cubic GaAs(100) covered by hexagonal Ru(10-10) | ML-r²SCAN+rVV10 | potential step due to the interface dipole: -0.55 eV
cubic Rb2Se(111) covered by orthorhombic GeSe(100) | ML-r²SCAN+rVV10 | potential step due to the interface dipole: 1.34 eV
rhombohedral ZnTiO3(0001) covered by hexagonal GaS(0001) | ML-r²SCAN+rVV10 | potential step due to the interface dipole: -0.66 eV
Pm-3m MgPd(100) on P2/c GdTaO4(010) | ML-r²SCAN+rVV10 | potential step due to the interface dipole: 0.56 eV
cubic CsF(100) covered by cubic CaS(100), lattice match 2 | ML-r²SCAN+rVV10 | potential step due to the interface dipole: 2.61 eV
trigonal BiPO4(10-10) covered by cubic LuMg(111) | ML-r²SCAN+rVV10 | potential step due to the interface dipole: -2.25 eV
cubic BaSnO3(110) covered by tetragonal AgInS2(101) | ML-r²SCAN+rVV10 | potential step due to the interface dipole: 0.84 eV
cuprite Cu2O(110) covered by cubic GaAs(110) | ML-r²SCAN+rVV10 | potential step due to the interface dipole: 0.41 eV
cuprite Cu2O(110) covered by trigonal Mg4Ta2O9(0001) | ML-r²SCAN+rVV10 | potential step due to the interface dipole: -1.58 eV
hexagonal BN(0001) covered by fcc Ag(111) | ML-r²SCAN+rVV10 | potential step due to the interface dipole: 0.85 eV
rhombohedral Bi2Te2Se(0001) covered by rutile RuO2(101) | ML-r²SCAN+rVV10 | potential step due to the interface dipole: 0.47 eV
orthorhombic SiSe2(010) covered by tetragonal LaOCl(001) | ML-r²SCAN+rVV10 | potential step due to the interface dipole: 0.20 eV
cubic CsF(100) covered by hexagonal ZnS(10-10) [4H polytype] | ML-r²SCAN+rVV10 | potential step due to the interface dipole: 2.15 eV
tetragonal Pr2O2Te(101) covered by cubic MgAl2O4(100), lattice match 2 | ML-r²SCAN+rVV10 | potential step due to the interface dipole: 2.47 eV
tetragonal Bi2OS2(001) covered by cubic ErSb(100) | ML-r²SCAN+rVV10 | potential step due to the interface dipole: -0.07 eV
α-GaGeTe(0001) covered by cubic TiW(111) [bcc (111)] | ML-r²SCAN+rVV10 | potential step due to the interface dipole: -1.00 eV
orthorhombic Sr2Nb2O7(010) covered by tetragonal Ta2Se(001) | ML-r²SCAN+rVV10 | potential step due to the interface dipole: -0.27 eV
layered antiperovskite Na4OI2(001) covered by cubic Li2S(111) | ML-r²SCAN+rVV10 | potential step due to the interface dipole: -0.10 eV
rhombohedral RbHoS2(0001) covered by rhombohedral Sb2TeSe2(0001) | ML-r²SCAN+rVV10 | potential step due to the interface dipole: 2.23 eV
cubic BaSnO3(100) covered by orthorhombic SiSe2(010) | ML-r²SCAN+rVV10 | potential step due to the interface dipole: -0.80 eV
rhombohedral Ba2BiSbO6(01-12) covered by cubic CoSi(100) | ML-r²SCAN+rVV10 | potential step due to the interface dipole: 1.99 eV
rhombohedral CaCO3(0001) covered by cubic HoTl(110) | ML-r²SCAN+rVV10 | potential step due to the interface dipole: 2.01 eV
tetragonal La2O2Te(101) covered by cubic MgS(100) | ML-r²SCAN+rVV10 | potential step due to the interface dipole: 1.57 eV
orthorhombic CsCuO(100) covered by tetragonal Ni2B(101) | ML-r²SCAN+rVV10 | potential step due to the interface dipole: 2.41 eV
trigonal BaMg2P2(0001) covered by tetragonal CdAs2(110) | ML-r²SCAN+rVV10 | potential step due to the interface dipole: 0.58 eV
tetragonal HgCdTe2(100) [zincblende (110)] covered by cubic CuI(110) | ML-r²SCAN+rVV10 | potential step due to the interface dipole: 0.25 eV
Cmcm Pd3S(001) on Cm ScAl3N4(010) [wurtzite (11-20)] | ML-r²SCAN+rVV10 | potential step due to the interface dipole: 0.84 eV
I41md NbAs(103) on Fm-3m Ar(110) | ML-r²SCAN+rVV10 | potential step due to the interface dipole: 0.24 eV
monoclinic YTaO4(001) covered by tetragonal Cu2HgSiTe4(110) | ML-r²SCAN+rVV10 | potential step due to the interface dipole: 0.25 eV
orthorhombic InPO4(011) covered by cubic CaS(100) | ML-r²SCAN+rVV10 | potential step due to the interface dipole: -1.82 eV
P63/mmc Ta2AlC(0001) on P42/ncm AuI(001) | ML-r²SCAN+rVV10 | potential step due to the interface dipole: 0.37 eV
cubic BaO(100) covered by body-centered tetragonal In(001), lattice match 2 | ML-r²SCAN+rVV10 | potential step due to the interface dipole: 2.52 eV